Machine-learning estimates, not calculations

1. monoclinic HfO2 (P21/c), V_Hf-Na_i complex: ML-HSE06 (remark: shallow levels aren't counted) transition level above valence band (0/-1) 1.54 eV